Surrogate-model predictions

α-quartz SiO2 [P3221], Ag_Si-Mg_Si complex by surrogate HSE06 (remark: shallow levels aren't counted) → ε(-2/-3) referenced to the valence band edge 4.61 eV
monoclinic HfO2 [P21/c], Ca_Hf-Fe_Hf complex by ML-HSE06 (remark: shallow levels aren't counted) → transition level above valence band (-2/-3) 1.8 eV
zinc-blende SiGe, substitutional Zn on the Si site with the O_i defect as its nearest neighbour, an ordered alloy by ML-HSE06 (remark: shallow levels aren't counted) → 0/-1 level relative to the VBM 0.21 eV
C [Fd-3m], nearest-neighbor pair of a N_i interstitial and N at a C site by ML-HSE06 (remark: shallow levels aren't counted) → transition level above valence band (+1/0) 0.99 eV
θ-Al2O3 [C2/m], Cu_Al substitutional defect paired with Ga on the Al sublattice at nearest-neighbour distance by estimated HSE06 (remark: shallow levels aren't counted) → transition level above valence band (0/-1) 1.56 eV
rhombohedral LaAlO3 [R-3c], Se at a site normally held by O and S on the O sublattice side by side by ML-estimated HSE06 (remark: shallow levels aren't counted) → transition level above valence band (+4/+2) 1.25 eV
2H-AlN, nearest-neighbour pair of a vacancy on the Al sublattice and a single Te atom replacing N by ML-estimated HSE06 (remark: shallow levels aren't counted) → +1/0 level relative to the VBM 2.12 eV
bulk hexagonal BN, Ba on B's site next to Zn on B's site by ML-estimated HSE06 (remark: shallow levels aren't counted) → transition level above valence band (0/-1) 2.51 eV